Rough figures, taken from calculations and perturbed at random

Q: What does approximate DFT-HSE06 give for a nearest-neighbor Al_{Zr}–H_{i} pair in monoclinic ZrO2 in P2_1/c, monoclinic?
A: The binding energy (positive if they attract) (between neutral defects) is 4.94 eV.

Task: estimate the approximate DFT-HSE06 result for a nearest-neighbor P_{Si}–V_{Hf} pair in zircon-type HfSiO4 (remark: P_Si–v_Hf can rearrange into a lower defect).
Answer: binding energy (positive if they attract) (P_Si(+1) + v_Hf(-2) → P_Si–v_Hf(-1)) 1.08 eV

Task: estimate the approximate DFT-HSE06 result for C on S's site next to F on S's site in 2H-MoS2 in P63/mmc.
Answer: binding energy (positive if they attract) (between neutral defects) 0.19 eV

Task: estimate the approximate DFT-HSE06 result for a nearest-neighbor Cd_{In}–V_{In} pair in zinc blende InP (remark: Cd_In–v_In(0) can rearrange into a lower defect; the host may rearrange around Cd_In–v_In(0); Cd_In–v_In can rearrange into a lower defect; v_In(0) can rearrange into a lower defect; the host may rearrange around v_In(0); v_In can rearrange into a lower defect).
Answer: binding energy (positive if they attract) (Cd_In(-1) + v_In(0) + h⁺ → Cd_In–v_In(0)) 2.23 eV

Q: What does approximate DFT-HSE06 give for Al on La's site next to Y on La's site in hexagonal La2O3 in P-3m1 (remark: the host may rearrange around Al_La–Y_La(+1))?
A: The binding energy (positive if they attract) (Fermi level at the host's own trapped hole's level) is -0.51 eV.

Q: What does approximate DFT-HSE06 give for a nearest-neighbor C_{N}–O_{N} pair in beta-Si3N4 in P6_3/m, hexagonal?
A: The binding energy (positive if they attract) (C_N(-1) + O_N(+1) → C_N–O_N(0)) is 1.1 eV.

Q: What does approximate DFT-HSE06 give for Ti on Hf's site next to interstitial Li in monoclinic HfO2 in P21/c?
A: The binding energy (positive if they attract) (Fermi level at mid-gap) is 0.5 eV.

Task: estimate the approximate DFT-HSE06 result for a nearest-neighbor As_{Si}–Si_{C} pair in 4H-SiC (remark: As_Si–Si_C(+1) can rearrange into a lower defect; As_Si–Si_C can rearrange into a lower defect).
Answer: binding energy (positive if they attract) (between neutral defects) 0.16 eV

Q: What does approximate DFT-HSE06 give for a nearest-neighbor Ge_{Al}–Mg_{Al} pair in sapphire (Al2O3)?
A: The binding energy (positive if they attract) (Ge_Al(-1) + Mg_Al(-1) → Ge_Al–Mg_Al(-2)) is -0.3 eV.

Q: What does approximate DFT-HSE06 give for a nearest-neighbor Mg_{Hf}–H_{i} pair in ordered Hf0.5Zr0.5O2 in Pc, monoclinic (an ordered alloy)?
A: The binding energy (positive if they attract) (Mg_Hf(-2) + H_i(+1) → Mg_Hf–H_i(-1)) is 1.03 eV.

Task: estimate the approximate DFT-HSE06 result for P on Ge's site next to P on Ge's site in zinc-blende SiGe in F-43m (an ordered alloy) (remark: P_Ge–P_Ge can rearrange into a lower defect).
Answer: binding energy (positive if they attract) (P_Ge(+1) + P_Ge(+1) + e⁻ → P_Ge–P_Ge(+1)) 0.18 eV

Q: What does approximate DFT-HSE06 give for a nearest-neighbor F_{O}–Fe_{Ga} pair in β-Ga2O3 in C2/m, monoclinic?
A: The binding energy (positive if they attract) (F_O(+1) + Fe_Ga(-1) → F_O–Fe_Ga(0)) is 0.78 eV.

Q: What does approximate DFT-HSE06 give for a nearest-neighbor O_{N}–H_{i} pair in hexagonal GaN?
A: The binding energy (positive if they attract) (O_N(+1) + H_i(+1) → O_N–H_i(+2)) is -0.6 eV.

Task: estimate the approximate DFT-HSE06 result for As on Si's site next to interstitial N in diamond cubic Si in Fd-3m.
Answer: binding energy (positive if they attract) (between neutral defects) 0.86 eV

Task: estimate the approximate DFT-HSE06 result for a nearest-neighbor V_{O}–V_{Si} pair in alpha-quartz SiO2.
Answer: binding energy (positive if they attract) (v_O(0) + v_Si(-1) → v_O–v_Si(-1)) 5.5 eV

Q: What does approximate DFT-HSE06 give for Be on Ga's site next to Zn on Ga's site in zinc-blende GaSb in F-43m?
A: The binding energy (positive if they attract) (Fermi level at the conduction band's bottom) is -0.18 eV.

Task: estimate the approximate DFT-HSE06 result for a nearest-neighbor Si_{Y}–O_{i} pair in bixbyite Y2O3.
Answer: binding energy (positive if they attract) (Si_Y(+1) + O_i(0) → Si_Y–O_i(+1)) 0.4 eV

Task: estimate the approximate DFT-HSE06 result for Be on Al's site next to Ga on Al's site in wurtzite AlN in P63mc.
Answer: binding energy (positive if they attract) (Fermi level at mid-gap) 0.12 eV

Q: What does approximate DFT-HSE06 give for a nearest-neighbor F_{O}–Ga_{Sn} pair in α-SnO in P4/nmm, tetragonal?
A: The binding energy (positive if they attract) (F_O(+1) + Ga_Sn(+1) → F_O–Ga_Sn(+2)) is 0.54 eV.

Task: estimate the approximate DFT-HSE06 result for a nearest-neighbor Al_{Zn}–F_{O} pair in wurtzite ZnO in P6_3mc, hexagonal.
Answer: binding energy (positive if they attract) (Fermi level at the conduction band's bottom) -0.71 eV

Q: What does approximate DFT-HSE06 give for a nearest-neighbor V_{Si}–H_{i} pair in zircon-type ZrSiO4 (remark: the host may rearrange around v_Si–H_i(+1); v_Si(0) can rearrange into a lower defect; the host may rearrange around v_Si(0); v_Si can rearrange into a lower defect)?
A: The binding energy (positive if they attract) (Fermi level at the valence band's top) is 2.16 eV.

Q: What does approximate DFT-HSE06 give for a nearest-neighbor F_{O}–V_{In} pair in bixbyite In2O3 (remark: the host may rearrange around F_O–v_In(+2); the host may rearrange around v_In(+1))?
A: The binding energy (positive if they attract) (F_O(+1) + v_In(+1) → F_O–v_In(+2)) is 0.64 eV.

Task: estimate the approximate DFT-HSE06 result for a nearest-neighbor La_{Sr}–Na_{Sr} pair in tetragonal SrTiO3 in I4/mcm, tetragonal (remark: sensitive to the host's soft mode; the perfect host can distort, which the reference lacks).
Answer: binding energy (positive if they attract) (between neutral defects) 2.92 eV

Task: estimate the approximate DFT-HSE06 result for In on Ge's site next to interstitial Li in diamond-cubic Ge in Fd-3m.
Answer: binding energy (positive if they attract) (between neutral defects) 0.89 eV